Surrogate-model predictions

surrogate HSE06 gives an O interstitial beside a Cd atom occupying a Si site in α-quartz SiO2 in P3221 a binding energy, neutral complex from neutral partners of 2.15 eV.

ML-predicted HSE06 gives C on O's site next to interstitial N in bixbyite In2O3 in Ia-3 a binding energy for E_F pinned at the host's own trapped hole's level of -1.8 eV.

ML-estimated HSE06 gives substitutional phosphorus on the silicon sublattice paired with a cobalt interstitial in c-Si a defect-pair binding energy for P_Si(+1) + Co_i(+1) → P_Si–Co_i(+2) of -0.53 eV.

ML-HSE06 predicts that Y on the Hf sublattice adjacent to substitutional W on the Hf site in HfO2 in Pca21 has a binding energy associated with W_Hf(-4) + Y_Hf(-1) → W_Hf–Y_Hf(-5) of -0.35 eV.

ML-HSE06 predicts that Sn at a Ga site beside an Ag atom occupying a Ga site in hexagonal GaN has a binding energy at E_F = mid-gap of 0.89 eV.

estimated HSE06 gives a nearest-neighbor pair of a N_i interstitial and molybdenum in place of one zinc atom in zinc-blende ZnSe in F-43m a binding energy (positive if they attract) (Mo_Zn(0) + N_i(-1) → Mo_Zn–N_i(-1)) of 0.6 eV.

ML-estimated HSE06 gives a H atom at an interstitial site beside a Fe atom at an interstitial site in zinc-blende GaSb a binding energy (Fermi level at the valence band's top) of 0.1 eV.

estimated HSE06 predicts that a complex of substitutional iron on the beryllium sublattice and a tungsten atom occupying a beryllium site in wurtzite BeO has a binding energy for all-neutral constituents of 0.93 eV.

estimated HSE06 predicts that a nearest-neighbor pair of phosphorus replacing a silicon atom and gold in place of one silicon atom in zinc-blende SiGe in F-43m (an ordered alloy) has a binding energy associated with Au_Si(-1) + P_Si(+1) → Au_Si–P_Si(0) of 0.44 eV.

estimated HSE06 predicts that the Fe_Ge-P_Ge complex in rutile GeO2 has a binding energy evaluated at the valence band's top of -0.21 eV.

estimated HSE06 gives Ga on Mo's site next to Nb on Mo's site in 2H-MoS2 in P63/mmc an energy released by the reaction Ga_Mo(-1) + Nb_Mo(-1) → Ga_Mo–Nb_Mo(-2) of -0.46 eV.

surrogate HSE06 gives a complex of Ru in place of one Si atom and interstitial K in 4H-SiC a complex binding energy for total charge 0 of 1 eV.

ML-predicted HSE06 gives an extra, interstitial Cu atom beside Mg replacing a W atom in bulk 2H-WS2 a binding energy of the 0 complex of 1.07 eV.

estimated HSE06 predicts that fluorine substituting for nitrogen next to an oxygen atom occupying a nitrogen site in h-BN in P63/mmc has an energy released by the reaction F_N(+1) + O_N(+1) → F_N–O_N(+2) of -0.96 eV.

ML-predicted HSE06 gives the nearest-neighbour pair of an extra F atom between lattice sites and a single Ta atom replacing Hf in HfZrO4 in Pc (an ordered alloy) a fixed-charge binding energy for Ta_Hf(-4) + F_i(-1) → Ta_Hf–F_i(-5) of -0.07 eV.

ML-predicted HSE06 gives the Sn_Zr-Cr_i pair in monoclinic ZrO2 a binding energy (positive if they attract) (Sn_Zr(-2) + Cr_i(-1) → Sn_Zr–Cr_i(-3)) of 0.07 eV.